# Values estimated by a neural network for materials that may not exist (not first-principles results)

| crystal | symmetry | system | method | remark | result |
|---|---|---|---|---|---|
| Li2CaSnSe4 | No. 121 | Sr_Li, in the growth regime where the defect forms most readily | ML-r²SCAN with HSE06 band edges | further charges may be stable | E_f(q = 0, EF = E_VBM) 2.16 eV |
| ScTiAsPRh2 | P-43n | - | ML-DFT-r2SCAN | - | phonon free energy Fph(298 K) -8 meV atom⁻¹ |
| Li5SbS3I2 | Pnnm | - | ML-DFT-r2SCAN | - | hole effective mass along c 2.45 m0 |
| Ir4GeGa5 | No. 123 | - | ML-DFT-r2SCAN | - | mass density 13.5 g/cm3 |
| NaMnAs3S6 | No. 159 | - | ML-DFT-r2SCAN | - | bandwidth of the spin-wave dispersion 11.9 meV |
| C18H24I2 | No. 2 | - | ML-r²SCAN+rVV10 | - | estimated Eg^dir (with SOC) 3.42 eV |
| Rb8LuAlSi2O11 | No. 2 | - | ML-DFT-r2SCAN | - | estimated derivative of the smallest direct gap with respect to ln V -4.48 eV |
| PuSn3 | No. 194 | - | ML-DFT-r2SCAN | - | DOS at the Fermi level (SOC included) 0.87 per eV per atom |
| Nb6HgBi | No. 200 | - | ML-DFT-r2SCAN | - | reflectance at 650 nm 59.8 % |
| NaLa5Ga6P2O22 | P4/nmm | - | ML-r²SCAN+U | - | effective electron mass in the c direction 0.69 m0 |
| HfPt3Ga | C2/c | - | ML-DFT-r2SCAN | - | smallest principal Drude plasma energy ħω_p 2.75 eV |
| Cs6BrCl5 | No. 12 | - | ML-r²SCAN+rVV10 shifted to the HSE06 gap | - | ideal solar cell efficiency for a 0.5 μm thick absorber with direct absorption only 0.0 % |